* La3Mn2Si2N3 [I4/mmm, no. 139]: ML-r2SCAN meta-GGA width of hyperbolic range 0.02 eV
* SnHf2Zn2 [Cmcm, no. 63]: ML-r2SCAN meta-GGA width of hyperbolic range 0.00 eV
* TiCuBi [I4/mmm, no. 139]: ML-r2SCAN meta-GGA width of hyperbolic range 0.01 eV
* Ti3WRu2 [Cmmm]: ML-r2SCAN meta-GGA width of hyperbolic range 0.00 eV
* Ti8Cu3Ag [Cmc2_1, no. 36]: ML-r2SCAN meta-GGA width of hyperbolic range 0.00 eV
* NdCoIn3 [I4mm, no. 107]: ML-r2SCAN meta-GGA width of hyperbolic range 0.00 eV
* Hf3Zn3Mo2 [Immm, no. 71]: ML-r2SCAN meta-GGA width of hyperbolic range 0.00 eV
* Ta3V4Sn [P4/mmm, no. 123]: ML-r2SCAN meta-GGA width of hyperbolic range 0.00 eV
* NbV5B7Ir3 [Immm, no. 71]: ML-r2SCAN meta-GGA width of hyperbolic range 0.00 eV
* Ni2Zn2In [Imma, no. 74]: ML-r2SCAN meta-GGA width of hyperbolic range 0.00 eV
* Nb6FeGe4Bi2Pd17 [C2/m, no. 12]: ML-r2SCAN meta-GGA width of hyperbolic range 0.00 eV
* La2Mo3Al4Sn [P-4m2, no. 115]: ML-r2SCAN meta-GGA width of hyperbolic range 0.00 eV
* Sr10Mn8Ge12Pd [R-3, no. 148]: ML-r2SCAN meta-GGA width of hyperbolic range 0.00 eV
* Zn6In2GePd3 [Amm2, no. 38]: ML-r2SCAN meta-GGA width of hyperbolic range 0.00 eV
* Ta2MnGe3 [R-3m]: ML-r2SCAN meta-GGA width of hyperbolic range 0.00 eV
* Y4Mg4Al4SnGe7 [C2/m, no. 12]: ML-r2SCAN meta-GGA width of hyperbolic range 0.00 eV
* TaNb12Bi3 [Pmmm, no. 47]: ML-r2SCAN meta-GGA width of hyperbolic range 0.00 eV
* Au2In [Cmc2_1, no. 36]: ML-r2SCAN meta-GGA width of hyperbolic range 0.00 eV
* Y5Ag4Zn [P4/mmm, no. 123]: ML-r2SCAN meta-GGA width of hyperbolic range 0.00 eV
* La2Ni4InSb3 [P-4m2, no. 115]: ML-r2SCAN meta-GGA width of hyperbolic range 0.00 eV
* Zr22Zn14Fe12Ir7 [Cmmm, no. 65]: ML-r2SCAN meta-GGA width of hyperbolic range 0.00 eV
* TiRhPdAu [P4/mbm]: ML-r2SCAN meta-GGA width of hyperbolic range 0.00 eV
* EuGeP [P4/nmm, no. 129]: ML-r²SCAN+rVV10 width of hyperbolic range 0.10 eV
* Sc7Zr2 [Cmcm]: ML-r2SCAN meta-GGA width of hyperbolic range 0.00 eV